A fitted model's guesses.

* monolayer GeS on a Ta (100) electrode: ML-r2SCAN+rVV10 ideal work of separation (unrelaxed) 5.67 J m-2
* monolayer MoTe2 on a Sc (0001) electrode: ML-r2SCAN+rVV10 ideal work of separation (unrelaxed) 1.64 J m-2
* monolayer PdSe2 on a MoSi2 (110) electrode: ML-r2SCAN+rVV10 ideal work of separation (unrelaxed) 2.11 J m-2
* monolayer GaS on Pt(111): ML-r2SCAN+rVV10 ideal work of separation (unrelaxed) 0.82 J m-2
* monolayer HfS2 on a Ru (11-20) electrode: ML-r2SCAN+rVV10 ideal work of separation (unrelaxed) 2.78 J m-2
* monolayer BiOCl on an In (101) electrode: ML-r2SCAN+rVV10 ideal work of separation (unrelaxed) 0.29 J m-2
* monolayer ZrNCl on a Sb (0001) electrode: ML-r2SCAN+rVV10 ideal work of separation (unrelaxed) 0.20 J m-2
* monolayer PdSe2 on Hf(0001): ML-r2SCAN+rVV10 ideal work of separation (unrelaxed) 5.46 J m-2
* monolayer BiOCl on a TaN (100) electrode: ML-r2SCAN+rVV10 ideal work of separation (unrelaxed) 1.20 J m-2
* monolayer SnSe2 on NiAl(110): ML-r2SCAN+rVV10 ideal work of separation (unrelaxed) 4.49 J m-2
* monolayer GaTe on Cu3Au(111): ML-r2SCAN+rVV10 ideal work of separation (unrelaxed) 0.73 J m-2
* monolayer α-In2Se3 (octahedral In down) on an IrO2 (110) electrode: ML-r2SCAN+rVV10 ideal work of separation (unrelaxed) 0.96 J m-2
* monolayer ZrS2 on an IrO2 (110) electrode: ML-r2SCAN+rVV10 ideal work of separation (unrelaxed) 0.37 J m-2
* monolayer HfSe2 on Cu(110): ML-r2SCAN+rVV10 ideal work of separation (unrelaxed) 1.00 J m-2
* monolayer GaS on an Ir (111) electrode: ML-r2SCAN+rVV10 ideal work of separation (unrelaxed) 0.90 J m-2
* monolayer ZrNCl on TaSe2: ML-r2SCAN+rVV10 ideal work of separation (unrelaxed) 0.23 J m-2
* monolayer α-In2Se3 (tetrahedral In down) on As(01-12): ML-r2SCAN+rVV10 ideal work of separation (unrelaxed) 0.28 J m-2
* monolayer GeS on Ca2N: ML-r2SCAN+rVV10 ideal work of separation (unrelaxed) 2.28 J m-2
* monolayer GeS on a Ru (10-10) electrode: ML-r2SCAN+rVV10 ideal work of separation (unrelaxed) 3.76 J m-2
* monolayer MoS2 on a TaC (100) electrode: ML-r2SCAN+rVV10 ideal work of separation (unrelaxed) 0.79 J m-2
* monolayer MoSi2N4 on a Pb (100) electrode: ML-r2SCAN+rVV10 ideal work of separation (unrelaxed) 0.28 J m-2
* monolayer SnSe2 on a Ru (0001) electrode: ML-r2SCAN+rVV10 ideal work of separation (unrelaxed) 5.22 J m-2
* monolayer TiS3 on a Ti2CCl2 electrode: ML-r2SCAN+rVV10 ideal work of separation (unrelaxed) 0.28 J m-2
* monolayer SnSe on a Sb (0001) electrode: ML-r2SCAN+rVV10 ideal work of separation (unrelaxed) 0.37 J m-2
* monolayer MoS2 on a VSe2 electrode: ML-r2SCAN+rVV10 ideal work of separation (unrelaxed) 0.31 J m-2
* monolayer h-BN on a ZrTe2 electrode: ML-r2SCAN+rVV10 ideal work of separation (unrelaxed) 0.25 J m-2
* monolayer PdSe2 on an Os (10-10) electrode: ML-r2SCAN+rVV10 ideal work of separation (unrelaxed) 4.60 J m-2
* monolayer SnS on a Mo (111) electrode: ML-r2SCAN+rVV10 ideal work of separation (unrelaxed) 3.86 J m-2
* monolayer HfS2 on a Sc (0001) electrode: ML-r2SCAN+rVV10 ideal work of separation (unrelaxed) 2.69 J m-2
* monolayer SnSe2 on a Ti3C2Cl2 electrode: ML-r2SCAN+rVV10 ideal work of separation (unrelaxed) 0.23 J m-2
* monolayer ZrS3 on a TiN (100) electrode: ML-r2SCAN+rVV10 ideal work of separation (unrelaxed) 1.31 J m-2
* monolayer antimonene on a Ca2N electrode: ML-r2SCAN+rVV10 ideal work of separation (unrelaxed) 1.77 J m-2